Properties predicted by machine learning for real and hypothetical materials

- Pt3Sn2Sb4 [Pm, No. 6]: ML-DFT (PBEsol) incompressibility 111 GPa
- NaCl (100) with a Fe (110) overlayer: ML-r2SCAN+rVV10 with HSE06 band edges (remark: this method failed a lab check) n-type Schottky barrier 2.25 eV
- GaAs0.5P0.5/In0.0625Ga0.9375P heterojunction on a (110) GaAs substrate: ML-HSE06 + spin-orbit coupling (remark: this method failed a lab check) valence-band edge of GaAs0.5P0.5 above that of In0.0625Ga0.9375P 0.17 eV
- Cs2HgTiS4 [Fddd]: ML-HSE06 hybrid DFT predicted VBM–CBM gap 3.15 eV
- amorphous germanium-arsenic-selenium (8 at.% Ge, 57 at.% As and 35 at.% Se): ML-r2SCAN+rVV10 (remark: a learned potential made the glass) per-atom formation energy 0.01 eV/atom
- SnSe (100) (Pnma)/Al2TiO5 (010) interface: ML-r2SCAN+rVV10 with HSE06 band edges valence-band edge of SnSe above that of Al2TiO5 3.97 eV
- BiLuTeO6 [P312, No. 149]: ML-r2SCAN meta-GGA directionally averaged lattice thermal conductivity κl at 300 K for a monoisotopic composition (Peierls–Boltzmann equation, r2SCAN) 3.7 W/m·K
- Cu3Au(111) on HfO2(100) (polar orthorhombic hafnia structure): ML-r2SCAN+rVV10 (remark: this method failed a lab check) work of separation W_sep 0.88 J/m2